Estimates, from a fitted model

Columns: ML-estimated highest phonon frequency [cm-1]; ML-estimated Debye temperature [K]
Cd3 K2 O13 S3: 1194 323
O4 P1 Si1: 1234 538
Eu3 Fe4 O12 Y1: 666 474
Cl3 N1 Pr4 Te3: 434 201
Mn1 Se3 Ti1: 281 237
La1 Mo2 Na1 O8: 906 335
Co1 Li1 O8 Se2: 968 374
Ta2.3Si1.7: 481 417
TlDySb2: 149 177
LaBa<sub>2</sub>Cu<sub>3</sub>O<sub>7.1</sub>: 569 385
InAs<sub>0.94</sub>P<sub>0.06</sub>: 276 247
Lu<sub>0.21</sub>Er<sub>0.79</sub>VO<sub>4</sub> (I4<sub>1</sub>/amd): 902 416
O9 Pr1 Sb3: 845 449
Ba1 F6 Os1: 643 248
Co1 O3 Sn1: 667 471
RbCaMn2Ge3: 300 251
RbFe<sub>0.99</sub>Co<sub>0.01</sub>C<sub>2</sub>: 1580 240
F7 Rb2 Sc1 Zn1: 550 336
Ba3Dy6CdWO16: 733 364
Ag1 C2 Na1 P2 (P-31c): 1672 215
LiCu<sub>0.05</sub>Ag<sub>1.95</sub>Ge: 337 232
Ag1 As1 F6: 700 177
LuScO3: 668 492
MgSeS4: 460 264
Fe<sub>2.63</sub>Ti<sub>0.37</sub>O<sub>4</sub>: 693 527
Br1 Cu3 S3 Sn1: 337 251
YRu2Sb2 (I4/mmm): 256 261
Ag1 Ge2 K1 N2: 777 304
VFeMo<sub>0.8</sub>W<sub>0.2</sub>O<sub>7</sub> (P-1): 1002 351
KAlH8O7: 3347 428
O3 Tb1 Y1: 615 446
Ca1 Gd2 Ge2 O8: 811 389